- a-Ge-S-Te (21 at.% S and 15 at.% Te, balance Ge): ML-r2SCAN with HSE06's shift (remark: a learned potential made the glass; this method failed a lab check) estimated Tauc gap 0.41 eV
- monoclinic Pb2SiSe4 [P21/c]: ML-HSE estimated band gap 2.24 eV
- NiFeH [P4/mmm]: ML-r²SCAN shear modulus 82 GPa
- Nb3Ga on ZnO(0001): ML-r2SCAN with HSE06 band edges (remark: this method failed a lab check) electron barrier -0.59 eV
- rhombohedral Ge3S8(10-11) surface [R-3]: an ML model of the study of adsorption in HSE06 (starting from r2SCAN+rVV10's structures) adsorption energy of CO by HSE06 -0.18 eV
- Mo3P on α-Ga2O3(0001): ML-r2SCAN with HSE06 band edges (remark: this method failed a lab check) electron barrier 0.90 eV
- Pt (111) coating on C (111) (diamond type): ML-r2SCAN+rVV10 with HSE06 band edges electron barrier 3.94 eV
- trigonal Ti3O (10-11) on top of hexagonal BN (0001): ML-r2SCAN+rVV10 (remark: this method failed a lab check) work of separation 0.70 J/m²
- Al0.8125In0.1875As/InP0.375As0.625 heterojunction, pseudomorphic on GaAs(001): ML-HSE06+SOC (remark: this method failed a lab check) hole barrier from the first layer into the second -0.49 eV
- cubic ZnHfF6(100) surface [Fm-3m], from the bulk band edges: ML-r²SCAN ionization potential 10.35 eV
- trigonal Sc5Ti9Ga7Ir12 [P-3m1]: ML-r²SCAN plasma frequency 1.83 eV
- tetragonal Sc2MgHfAs4(100) surface [I4/mmm]: ML-r²SCAN work function 4.37 eV
- Mn2CaSnSe4 [I-42m], neutral Mn vacancy, Mn-rich: ML-r²SCAN formation energy 1.39 eV
- trigonal Cr2Co2GeBIr [P-3m1]: ML-r²SCAN estimated band gap 0.00 eV
- cubic VNi(100) surface [Pm-3m]: ML-r²SCAN work function 4.54 eV
- monoclinic BaAg3Ga2 [C2/m]: ML-r²SCAN plasma frequency 3.60 eV